Machine-learning estimates, not calculations

| Formula | Space group | Case | Method | Result |
|---|---|---|---|---|
| 4H-silicon carbide | #186 | bromine-nitrogen pair (Br_C–Nᵢ) | ML-estimated DFT-HSE06 | pairing energy (neutral defects, positive if bound) 1.87 eV |
| silicon-I | - | silver-antimony pair (Ag_Si–Sb_Si) | surrogate DFT-HSE06 | pairing energy (Ag_Si⁰ + Sb_Si⁺ ⇌ (Ag_Si-Sb_Si)⁺, positive if bound) 0.32 eV |
| monoclinic hafnium oxide | - | tantalum-chromium pair (Ta_Hf–Crᵢ) | ML-predicted DFT-HSE06 | pairing energy (Fermi level at the host's own trapped hole's level, positive if bound) -0.69 eV |
| α-quartz silica | - | rhenium-lithium pair (Re_Si–Liᵢ) | ML-predicted DFT-HSE06 | pairing energy (Re_Si³⁺ + Liᵢ⁺ ⇌ (Re_Si-Liᵢ)⁴⁺, positive if bound) -2.14 eV |